Estimates for ideal, clean interfaces

crystal  functional  remark  result
TaN(10-10) (P-6m2) on a Pt2Si(101) (I4/mmm) substrate  estimated r2SCAN+rVV10  -  work of separation per unit area 1.48 J/m2
Pnma IrSi(101) on P-6m2 LiPd(10-11)  estimated r2SCAN+rVV10  -  work of separation per unit area 2.86 J/m2
ScGe2(021) (Cmcm) on a TaRu(101) (P4/mmm) substrate  estimated r2SCAN+rVV10  -  work of separation per unit area 3.41 J/m2
Ag2BaSnSe4(001) (I222) on a Bi2O2Te(101) (I4/mmm) substrate  estimated r2SCAN+rVV10  -  work of separation per unit area 0.39 J/m2
ZrTe2(0001) (P-3m1) on a ZnS(110) (F-43m) substrate  estimated r2SCAN+rVV10  this method failed a lab check: work of separation  work of separation per unit area 0.21 J/m2
LiCl(100) (Fm-3m) on a RbBr(100) (Fm-3m) substrate  estimated r2SCAN+rVV10  -  work of separation per unit area 0.26 J/m2
ZrNi3(10-11) (P6_3/mmc) on a CeO2(111) (Fm-3m) substrate  estimated r2SCAN+rVV10  this method failed a lab check: work of separation  work of separation per unit area 2.63 J/m2
YNi2(111) (Fd-3m) on a V2GaC(0001) (P6_3/mmc) substrate  estimated r2SCAN+rVV10  -  work of separation per unit area 3.63 J/m2
Nb3Te(100) (Pm-3n) on a Ca2PI(0001) (R-3m) substrate  estimated r2SCAN+rVV10  this method failed a lab check: work of separation  work of separation per unit area 0.42 J/m2
Tl(0001) on Nb2C(0001) (anti-CdI2 structure)  estimated r2SCAN+rVV10  this method has passed no lab check, and failed one on pairs that react  interface separation energy 2.35 J/m2
NbP(001) (I4_1md) on a BaZnF4(010) (Cmc2_1) substrate  estimated r2SCAN+rVV10  this method failed a lab check: work of separation  work of separation per unit area 0.87 J/m2
ZrB12(110) (Fm-3m) on a Mo2GaC(0001) (P6_3/mmc) substrate  estimated r2SCAN+rVV10  -  work of separation per unit area 4.84 J/m2
R-3m La2GeI2(0001) on P-3m1 La2O3(01-11)  estimated r2SCAN+rVV10  -  work of separation per unit area 0.32 J/m2
Pm-3m BaSnO3(110) on P-4m2 AlInP2(112) [zincblende (110)]  estimated r2SCAN+rVV10  -  work of separation per unit area 1.77 J/m2
Cmcm Nb2B3(111) on R-3m Bi(01-12)  estimated r2SCAN+rVV10  -  work of separation per unit area 1.85 J/m2
IrGe4(10-10) (P3_121) on a Rb2HgO2(101) (I4/mmm) substrate  estimated r2SCAN+rVV10  this method failed a lab check: work of separation  work of separation per unit area 1.21 J/m2
TiSi2(021) (Cmcm) on a Tb(10-10) (P6_3/mmc) substrate  estimated r2SCAN+rVV10  -  work of separation per unit area 3.22 J/m2
P63/mmc Ti2InN(0001) on Pnma PtGe(011)  estimated r2SCAN+rVV10  -  work of separation per unit area 3.72 J/m2
Fm-3m PrH2(111) on Pm-3m KZnF3(100)  estimated r2SCAN+rVV10  this method failed a lab check: work of separation  work of separation per unit area 1.12 J/m2
SrGa4(101) (I4/mmm) on a Ni3Ge(111) (Pm-3m) substrate  estimated r2SCAN+rVV10  -  work of separation per unit area 2.73 J/m2
Fm-3m DyH2(111) on Fm-3m LaP(100)  estimated r2SCAN+rVV10  this method failed a lab check: work of separation  work of separation per unit area 1.15 J/m2
ZrC(100) (Fm-3m) on a P(010) (Cmce) substrate  estimated r2SCAN+rVV10  this method failed a lab check: work of separation  work of separation per unit area 0.71 J/m2
TiH2(101) (I4/mmm) on an YbIn(111) (Pm-3m) substrate  estimated r2SCAN+rVV10  -  work of separation per unit area 1.73 J/m2
P-3m1 La2O3(0001) on R-3m RbYS2(11-20)  estimated r2SCAN+rVV10  -  work of separation per unit area 0.85 J/m2